Machine-learning estimates, not calculations

hafnium(IV) oxide (Pca2_1), defect pair of vanadium at an interstitial site and lutetium replacing hafnium by estimated HSE06 (remark: shallow levels aren't counted) => (2-/-) CTL above the VBM 5.05 eV
4H-carborundum (P6_3mc), vacancy-mediated indium diffusion on the carbon sublattice, charge state 0 by ML-r²SCAN => migration barrier 6 eV